## triclinic RbAg2BrCl2 (P1, triclinic)
ML-hybrid DFT (HSE06) results
estimated E_gap: 3.0 eV